{"formula": "BaAl2Nb2O9", "sg": "I4/mmm", "xc": "ML-r²SCAN + SOC", "spin splitting of the conduction band [meV]": 0.0}